All values below are estimates from a machine-learned model of what the named method would give, not calculations or measurements. Some random noise has been added.

[ML-predicted HSE06] The binding energy (cost of moving the two defects far apart, all species neutral) for the W-on-Ti substitution directly beside substitutional Re on the Sr site in SrTiO3 (I4/mcm) is 2.6 eV.
For reference, the ML-predicted HSE06 capture energy (drop in energy on adding one neutral interstitial to the neutral cluster) for a complex of one vacancy and two Al on adjoining lattice sites in germanium with interstitial Co attached is about 2.62 eV.
Modelling Sb on the Si sublattice at the boundary between Si(110) and a film of NbGe2 (CrSi2 type) (remark: an idealized interface) with ML-predicted r2SCAN, one finds that the bulk-to-interface transfer energy (dopant energy at the best interface site minus that in the semiconductor) is -1.2 eV.
With exchange and correlation described by ML-predicted HSE06, the interstitial binding energy (relative to the existing neutral cluster and a distant neutral interstitial, positive if bound) for a single Li interstitial trapped by a monovacancy with one N substituted in its first shell in Si is about 2.5 eV.
For an extra H atom between lattice sites as a nearest neighbour of a single F interstitial in BN (F-43m) (remark: all defects neutral), we find the ML-predicted HSE06 pairwise binding energy to be about 3.8 eV.
For the best-site segregation energy of an interstitial Pt atom at the junction of amorphous Y0.9Hf0.1O1.55 and SiGe3(001) (remark: an idealized interface; a learned potential made the glass), ML-predicted r2SCAN yields about -0.1 eV.
